Surrogate-model predictions

Compound; Functional; Remark; Work of separation W_sep [J/m²]
Ni3Sn4(100) deposited on ZrB12(100); surrogate r²SCAN+rVV10; -; 3.12
ThN(100) deposited on Ru5Si3(100); surrogate r²SCAN+rVV10; -; 3.54
V3Sb(111) deposited on RbDyS2(0001); surrogate r²SCAN+rVV10; this method failed a lab check: work of separation; 0.37
Zr5Te4(110) deposited on SrCaGe(101); surrogate r²SCAN+rVV10; this method failed a lab check: work of separation; 0.89